Machine-learning estimates, not calculations

Task: estimate the estimated r²SCAN+rVV10 result for MnO<sub>2</sub> (101) (P4<sub>2</sub>/mnm) covered by Ti (0001) (P6<sub>3</sub>/mmc) (remark: this method failed a lab check: work of separation).
Answer: ideal work of separation 7 J/m2

Task: estimate the estimated r²SCAN+rVV10 result for CdSe (110) (F-43m) covered by W (100) (Im-3m) (remark: this method failed a lab check: work of separation).
Answer: ideal work of separation 2.3 J/m2

Task: estimate the estimated r²SCAN+rVV10 result for Pm-3m YB6(111) on P-3m1 Ba5Ta4O15(0001) (remark: this method failed a lab check: work of separation).
Answer: ideal work of separation 0.9 J/m2

Q: What does estimated r²SCAN+rVV10 give for P63/mmc Sm(0001) on Pm-3m YAg(110)?
A: The ideal work of separation is 2.1 J/m2.

Q: What does estimated r²SCAN+rVV10 give for SrCuAs (10-10) (P6<sub>3</sub>/mmc) covered by Mo<sub>3</sub>B<sub>2</sub> (110) (P4/mbm) (remark: this method failed a lab check: work of separation)?
A: The ideal work of separation is 2.3 J/m2.

Task: estimate the estimated r²SCAN+rVV10 result for C (0001) (P6<sub>3</sub>/mmc) covered by TaC (100) (Fm-3m).
Answer: ideal work of separation 0.6 J/m2

Task: estimate the estimated r²SCAN+rVV10 result for I-42d MgSiAs2(101) on I-42d CdSnAs2(100).
Answer: ideal work of separation 1.1 J/m2

Task: estimate the estimated r²SCAN+rVV10 result for AuBr (001) (P4<sub>2</sub>/ncm) covered by AgCoO<sub>2</sub> (0001) (P6<sub>3</sub>/mmc).
Answer: ideal work of separation 0.8 J/m2

Q: What does estimated r²SCAN+rVV10 give for NiAl (110) on wolframite-structured MgWO<sub>4</sub> (−111) (remark: this method failed a lab check: a work of adhesion's change between two substrates)?
A: The ideal work of separation is 0.9 J/m2.

Q: What does estimated r²SCAN+rVV10 give for TaC (100) (Fm-3m) covered by Nb<sub>3</sub>Si (100) (P4<sub>2</sub>/n)?
A: The ideal work of separation is 2.9 J/m2.

Q: What does estimated r²SCAN+rVV10 give for NdSF (001) (P4/nmm) covered by ZnS (110) (F-43m)?
A: The ideal work of separation is 0.4 J/m2.

Task: estimate the estimated r²SCAN+rVV10 result for I4/mmm Pr2O2Te(103) on P-62m SrP(10-10).
Answer: ideal work of separation 1 J/m2

Task: estimate the estimated r²SCAN+rVV10 result for BaTiO<sub>3</sub> (100) (P4mm) covered by ZrRh<sub>3</sub> (100) (Pm-3m) (remark: this method failed a lab check: work of separation).
Answer: ideal work of separation 3 J/m2

Task: estimate the estimated r²SCAN+rVV10 result for Ti<sub>3</sub>Al (10-10) (P6<sub>3</sub>/mmc) covered by TaSb<sub>2</sub> (10-1) (C2/m).
Answer: ideal work of separation 2.8 J/m2

Task: estimate the estimated r²SCAN+rVV10 result for CoAl (110) on bismite-structured Bi<sub>2</sub>O<sub>3</sub> (010) (remark: this method failed a lab check: a work of adhesion's change between two substrates).
Answer: ideal work of separation 1.2 J/m2

Q: What does estimated r²SCAN+rVV10 give for LiO (10-12) (P6<sub>3</sub>/mmc) covered by ErNiSb (110) (F-43m)?
A: The ideal work of separation is 3.2 J/m2.

Task: estimate the estimated r²SCAN+rVV10 result for Im-3m Mo(110) on Pnma CoB(210).
Answer: ideal work of separation 5.2 J/m2

Task: estimate the estimated r²SCAN+rVV10 result for CuScO<sub>2</sub> (11-20) (P6<sub>3</sub>/mmc) covered by MoC (10-10) (P-6m2) (remark: this method failed a lab check: work of separation).
Answer: ideal work of separation 1.5 J/m2

Q: What does estimated r²SCAN+rVV10 give for CaAgAs (10-10) (P-62m) covered by Ru (0001) (P6<sub>3</sub>/mmc) (remark: this method failed a lab check: work of separation)?
A: The ideal work of separation is 2.9 J/m2.

Task: estimate the estimated r²SCAN+rVV10 result for AlN (10-10) (P6<sub>3</sub>mc) covered by TbVO<sub>4</sub> (110) (I4<sub>1</sub>/amd).
Answer: ideal work of separation 1.7 J/m2

Task: estimate the estimated r²SCAN+rVV10 result for LuRh<sub>2</sub> (100) (Fd-3m) covered by Ru<sub>2</sub>Si (001) (Pnma).
Answer: ideal work of separation 3.8 J/m2

Q: What does estimated r²SCAN+rVV10 give for P63/mmc Mg(10-10) on I4/mmm Nd2O2Te(103) (remark: this method failed a lab check: work of separation)?
A: The ideal work of separation is 0.8 J/m2.

Task: estimate the estimated r²SCAN+rVV10 result for Te<sub>2</sub>SO<sub>7</sub> (010) (Pmn2<sub>1</sub>) covered by MnPt (101) (P4/mmm) (remark: this method failed a lab check: work of separation).
Answer: ideal work of separation 0.6 J/m2

Q: What does estimated r²SCAN+rVV10 give for Mg (0001) on rutile-structured SnO<sub>2</sub> (101) (remark: this method failed a lab check: a work of adhesion's change between two substrates)?
A: The ideal work of separation is 5.2 J/m2.